| Formula | Symmetry | System | Theory | Remark | Result |
|---|---|---|---|---|---|
| amorphous Nb-As-In (25 at.% As and 19 at.% In, balance Nb) | - | - | ML-r2SCAN+rVV10 | a learned potential made the glass | density 7.72 g/cm³ |
| Al₄CO₄ | Cmc2₁ | substitutional Ni impurity at the Al site | ML-r2SCAN with HSE06 band edges | further charges may be stable | transition level above valence band (0/-1) 2.86 eV |
| AsCa₂Mg₄P₃ | P3̄m1 | - | ML-r2SCAN+rVV10 | - | shear modulus 45.0 GPa |
| SrTiO₃/BiGaO₃ heterostructure on a (001) Ca₀.₅Pb₀.₅Sn₀.₅Ti₀.₅O₃ substrate | - | - | an ML model of a dielectric-dependent hybrid + spin-orbit coupling | this method failed a lab check | hole barrier from the first layer into the second -0.71 eV |
| amorphous Se-Te-As (16 at.% Te and 8 at.% As, balance Se) | - | - | ML-r2SCAN+rVV10 | a learned potential made the glass | density 4.56 g/cm³ |
| Na4AlIn3Te4S4 | P2 | - | ML-r2SCAN and r2SCAN+rVV10 | - | static dielectric constant 9.2 |
| ordered In₀.₅Al₀.₅N | Pmc2₁ | N vacancy | ML-DD-RSH-CAM | further charges may be stable | transition level above valence band (+1/0) 2.88 eV |
| In₂MgRh₂(011) surface | Imma | - | ML-r2SCAN meta-GGA | - | work function 3.99 eV |
| B₆ReSc₂ | Pbam | - | ML-r2SCAN meta-GGA | - | bulk modulus 238 GPa |
| Pb(001)/B₂O₃(011̄1) interface | - | - | ML-r2SCAN+rVV10 | this method failed a lab check | work of separation 0.20 J/m² |
| ZrRu₂/Ge(110) | - | - | ML-r2SCAN meta-GGA | - | interface energy 0.25 J/m² |
| Ag | - | dilute limit of Sn doping | ML-r2SCAN meta-GGA | - | heat of solution from its element 0.04 eV |
| Hg0.3125Zn0.5625Cd0.125S/InAs0.6875P0.3125 on In0.4375Ga0.5625P(001) | - | - | ML-HSE06 + spin-orbit coupling | this method failed a lab check | electron barrier from the first layer into the second -0.02 eV |
| ZnAl3GeN5 | P21 | neutral N vacancy, N-rich | ML-r2SCAN meta-GGA | - | formation energy 4.53 eV |
| Ag₃O₄Ta | C2/c | - | ML-r2SCAN meta-GGA | - | shear modulus 15.7 GPa |
| Pd | - | dilute limit of Si doping | ML-r2SCAN meta-GGA | - | heat of solution from its element -1.83 eV |
| bcc Cr | - | dilute limit of Sn doping | ML-r2SCAN meta-GGA | - | heat of solution from its element 1.06 eV |
| amorphous Si-Te-Ge (22 at.% Te and 11 at.% Ge, balance Si) | - | - | ML-r2SCAN with HSE06's shift | a learned potential made the glass; this method failed a lab check | predicted Tauc gap 0.93 eV |
| Be₁₂KLuS₁₉Si | P2₁/c | - | ML-GGA-PBEsol | without LO-TO splitting | highest zone-center phonon 700 cm-1 |
| amorphous Ge59Si11Se30 | - | - | ML-r2SCAN with HSE06's shift | a learned potential made the glass; this method failed a lab check | predicted Tauc gap 0.67 eV |
| ZrGa₂/F-terminated diamond(111) | - | - | ML-r2SCAN with HSE06 band edges | this method failed a lab check | electron barrier 0.43 eV |
| BiHf₂ | Pm | - | ML-r2SCAN meta-GGA | - | formation energy -0.15 eV/atom |
| tetragonal MnGa(001)/cubic Gd₃Ga₅O₁₂(110) contact | - | - | ML-r2SCAN+rVV10 with HSE06 band edges | this method failed a lab check; 4f levels left out | electron barrier 1.36 eV |
| Ga(010)/graphite-structured C(0001) interface | - | - | ML-r2SCAN+rVV10 | this method failed a lab check | work of separation 0.33 J/m² |